Machine-learning estimates, not calculations

[surrogate HSE06] monoclinic HfO2, Na at a site normally held by Hf and the Li interstitial on neighbouring sites: energy lowering upon pairing, Na_Hf(+1) + Li_i(+1) → Na_Hf–Li_i(+2) = 0.11 eV
[ML-HSE06] SiC (F-43m), Hf_C with a neighbouring V_C, q = -1, 3C: migration energy = 4.99 eV
[ML-predicted HSE06] c-In2O3, complex of P at a site normally held by O and the Ca_In substitutional defect at nearest-neighbour separation: Fermi-level-dependent binding energy at mid-gap = 2.54 eV
[ML-estimated HSE06] baddeleyite (ZrO2), 1NN complex of one La atom in place of a host Zr atom with Ba on the Zr sublattice (remark: shallow levels aren't counted): thermodynamic +1/0 level above the valence band = 0.5 eV